Q: What does ML-r2SCAN give for Ca2RhSi (space group P2_1/c, monoclinic)?
A: The intrinsic resistivity at 300 K is 77 micro-ohm cm.

Q: What does ML-r2SCAN give for Ni3Ge (space group Pm-3m)?
A: The intrinsic resistivity at 300 K is 39 micro-ohm cm.